A fitted model's guesses for possibly hypothetical materials (not calculations).

glassy Ga12Ge45Se43 (at.%) / an ML model of a learned potential / density: 4.75 g/cm³
glassy Ga11Si10Se64S15 (at.%) / an ML model of a learned potential / density: 3.63 g/cm³